ML-r²SCAN predicts that a-SiO<sub>2</sub>/(Th,La)O<sub>x</sub>/a-HfO<sub>2</sub> (Th:La = 75:25 in the interlayer) (remark: a learned potential made the glass; this method failed a lab check; the HfO2 is largely crystalline) has a gate threshold voltage shift of -0.457 V.

ML-r²SCAN gives a-SiO<sub>2</sub>/(In,Ra)O<sub>x</sub>/a-HfO<sub>2</sub> (In:Ra = 50:50 in the interlayer) (remark: a learned potential made the glass; this method failed a lab check; the HfO2 is largely crystalline) a gate threshold voltage shift of -0.832 V.

ML-r²SCAN gives a-SiO<sub>2</sub>/(Ce,V)O<sub>x</sub>/a-HfO<sub>2</sub> (Ce:V = 75:25 in the interlayer) (remark: a learned potential made the glass; this method failed a lab check; the HfO2 is largely crystalline) a gate threshold voltage shift of -0.469 V.

ML-r²SCAN predicts that a-SiO<sub>2</sub>/(V,Dy)O<sub>x</sub>/a-HfO<sub>2</sub> (V:Dy = 75:25 in the interlayer) (remark: a learned potential made the glass; this method failed a lab check; the HfO2 is largely crystalline) has a gate threshold voltage shift of -0.215 V.